| Formula | Space group | Case | Theory | Remark | Result |
|---|---|---|---|---|---|
| monoclinic K₃NaFeCl₆ | C2/c | - | ML-r²SCAN+U+rVV10 | without LO-TO splitting | highest zone-center phonon 256 cm⁻¹ |
| a-La₂O₃-Bi₂O₃-PbO (30.6 mol% Bi₂O₃ and 19.8 mol% PbO, balance La₂O₃) | - | - | ML-r²SCAN+rVV10 | a learned potential made the glass | formation energy -2.61 eV/atom |
| Ga19SbAs20 | I-4 | at 300 K | ML-DFT (r2SCAN) | - | isotopically pure lattice thermal conductivity 14.7 W/(m K) |
| triclinic PuBr₂Cl₅ | P1 | - | ML-r²SCAN+rVV10 | - | hole mass 5.7 m_e |
| rhombohedral KYS₂ | R3̄m | - | ML-DFT (r2SCAN) | - | electronic permittivity by r2SCAN 4.45 |
| H13C10SN2O10 | Pnma | - | ML-DFT (r2SCAN) | - | shear modulus 9.3 GPa |
| monoclinic Mn₂TlCr₉S₈O₈ | C2 | - | ML-hybrid DFT (HSE06) | - | predicted band gap 2.01 eV |
| tetragonal ZnSn₁₄S₉ | I4̄2m | temperature: 300 | ML-DFT (r2SCAN) | - | mean lattice thermal conductivity with one isotope of each element at 300 K by the Boltzmann equation in r2SCAN 0.92 W/(m K) |
| Ga (010) on HfSi (210) | - | - | ML-r²SCAN+rVV10 | this method failed a lab check | work of separation 2.19 J/m² |
| InSb/In0.875Al0.125Sb on InP(001) | - | - | ML-HSE06+SOC | this method failed a lab check | electron barrier from the first layer into the second 0.13 eV |
| BaGeO3 | C2/c | O vacancy | ML-r²SCAN with HSE06 band edges | further charges may be stable | transition level above valence band (+1/0) 1.98 eV |
| CuAu (101) on ThO₂ (110) | - | - | ML-r²SCAN+rVV10 with HSE06 band edges | - | electron barrier 3.58 eV |
| a-In₀.₄₃Zn₀.₃₈Sn₀.₁₉O₁.₄₀₅ | - | - | ML-DFT (r2SCAN) | a learned potential made the glass | static dielectric constant 15.2 |
| solid solution of tin in copper at a temperature of 750 K | - | - | ML-DFT (r2SCAN) | - | free energy of segregation to grain boundaries -0.60 eV |
| rhombohedral ZnNb₄Te₈ | R3̄m | - | ML-r²SCAN+rVV10 | - | predicted band gap 0.00 eV |
| fcc Zn | - | dilute solid solution of ruthenium | ML-DFT (r2SCAN) | - | heat of solution from its element -0.11 eV |
| orthorhombic Pb₂ScOsO₆ | Ima2 | - | ML-SCAN | - | formation energy -1.85 eV per atom |
| rhombohedral PrSb₃Te₆ | R3m | at T = 300 K | ML-r²SCAN+rVV10 | - | isotopically pure lattice thermal conductivity 1.22 W/(m K) |
| In₀.₀₆₂₅Al₀.₈₇₅Ga₀.₀₆₂₅N–AlGaN (87.5% Al) heterointerface, strained to Al₀.₈₁₂₅Ga₀.₁₈₇₅N (0001) | - | - | ML-HSE06+SOC | this method failed a lab check | electron barrier from the first layer into the second 0.31 eV |
| tetragonal Cs₃Rb₉Br₆O₂ | P4̄2m | one cesium and one bromine atom with their lattice sites swapped, charge: 0 | ML-DFT (r2SCAN) | - | energy to exchange two nearby atoms 1.15 eV |
| triclinic C₆H₁₄O₂S₂ | P1̄ | - | ML-r²SCAN+rVV10 | - | electron effective mass 2.42 electron masses |
| orthorhombic LiCuO₂ | Pmmn | - | ML-hybrid DFT (HSE06) | - | electronic permittivity 5.56 |
| Cs3InSb2 | Ibam | - | ML-DFT (r2SCAN) | - | electronic permittivity by r2SCAN 6.61 |
| amorphous Si64Sc31Y5 oxynitride with 20% N | - | - | ML-DFT (r2SCAN) | a learned potential made the glass | formation energy -2.77 eV/atom |